Estimates, from a fitted model

For each compound: ML-estimated ΔH_f [eV/at.]; ML-estimated average atomic volume [Å³]; ML-estimated highest phonon frequency [cm⁻¹]
F6MgRb2 is -2.75 15.99 500
SiPt3 is -0.59 14.41 360
Ni16S7 is -0.36 12.44 377
LiTeTl is -0.64 27.5 257
NiTa is -0.26 14.27 260
Cd2N6 is 0.53 14.73 2025
Zn2Ga4Cu3Se11 is -0.64 22.6 258
NaYbH4 is -0.48 11.99 1453
P2S15Tl8 is -0.31 26.0 598
Cl2IKO2 (space group Pca21, No. 29) is -1.02 23.8 670
GaN0.93As0.07 is -0.66 12.03 682
I5Ta (space group C2/c, No. 15) is -0.47 38.6 212
AsO3 is -1.16 12.95 1020
Pr6Si5 is -0.80 25.5 313
Y0.92In0.08N is -1.78 14.50 466
Cu3DyO7Sr2 is -2.16 12.51 597
CoH2O5W (space group C2/c, No. 15) is -1.61 10.18 2291
Hf3N7Nd3 is -1.87 14.40 659
Cs3LuS4 is -1.57 35.3 384
BeI3K is -1.12 36.9 451
Mg4Fe2Ge3O13 is -2.36 10.69 836
AgCa6O16ReTl4 is -2.02 14.13 756
Cu7Se15Te6Ti2V6 is -0.63 21.5 343
PbPd5Si is -0.48 15.65 305